Machine-learning estimates, not calculations

At the ML-estimated r2SCAN level, interstitial Ru diffusion in CSi (P6_3mc, #186) (4H, singly positive) shows a migration barrier of 2.32 eV.
At the estimated r2SCAN level, migration of the F_As–V_As pair in AsGa (F-43m, #216) (zinc-blende, singly negative) shows a migration barrier of 2.54 eV.
At the ML-estimated HSE06 level, the Cl_O-Ge_Al associate in corundum (Al2O3) (remark: shallow levels aren't counted) shows a charge-state transition level (1−/2−) referenced to the VBM of 7.34 eV.
According to estimated HSE06, the Be_Hf-Sr_Hf associate in monoclinic HfO2 (remark: shallow levels aren't counted) has a charge-state transition level (1+/0) referenced to the VBM of 0.54 eV.